Estimates from a network trained on simulations for real and hypothetical materials (not calculations):

| formula | symmetry | method | remark | result |
|---|---|---|---|---|
| glassy Zn$_{0.64}$B$_{0.26}$Si$_{0.1}$O$_{1.23}$ | - | ML-r2SCAN+rVV10 | a learned potential made the glass | ΔE$_{f}$ -2.04 eV/atom |
| R-3m NaYS2(0001) on Fd-3m Ge(100) | - | ML-r2SCAN+rVV10 with HSE06 band edges | - | ΔE$_{v}$ (NaYS$_{2}$ relative to Ge) -1.71 eV |
| La2NbIr3Be12 | P6/mmm | ML-r²SCAN | - | intrinsic resistivity at 300 K 24.5 μΩ·cm |
| Mo(110)/wurtzite-structured BeO(10$\bar{1}$0) | - | ML-r2SCAN+rVV10 | this method failed a lab check | work of separation 1.11 J/m2 |
| glassy La$_{0.68}$Bi$_{0.25}$Ta$_{0.07}$O$_{1.57}$ | - | ML-r2SCAN with HSE06's shift | a learned potential made the glass; this method failed a lab check | predicted E$_{g}$ (Tauc) 3.63 eV |
| glassy Ti$_{0.11}$As$_{0.26}$Se$_{0.63}$ | - | ML-r2SCAN with HSE06's shift | a learned potential made the glass; this method failed a lab check | predicted E$_{g}$ (Tauc) 1.49 eV |
| amorphous B57C43 oxide | - | ML-r²SCAN | a learned potential made the glass | static k value 3.98 |
| Ca$_{2}$MnIn$_{3}$ (20$\bar{2}$1) surface | #194 | ML-r²SCAN | - | electron work function 3.49 eV |